Q: What does ML-r²SCAN give for Au6Pt5Mg4Lu2 (No. 111)?
A: The plasmonic quality −ε1/ε2 at 633 nm is 0.4.